Learned estimates of DFT results for materials that may not exist (not simulated directly)

| formula | symmetry | system | theory | remark | result |
|---|---|---|---|---|---|
| hafnium strontium oxynitride glass (Sr/(Hf+Sr) = 0.3, N/(N+O) = 0.51) | - | - | ML-r2SCAN | a learned potential made the glass | static k value 19.0 |
| film of I4/mmm Ca2ZnN2 (001) on Pm-3m RbAu (110) | - | - | ML-r²SCAN+rVV10 | this method failed a lab check | W_sep 0.56 J m-2 |
| monoclinic rubidium bismuth bromide RbBiBr4 | #15 | - | ML-r²SCAN+rVV10 | - | effective mass of holes 4.3 m₀ |
| monoclinic barium zinc sulfide BaZn3S4 | #3 | neutral vacancy on the Ba sublattice (V_Ba), Ba-rich regime | ML-r2SCAN | - | E_f 6.95 eV |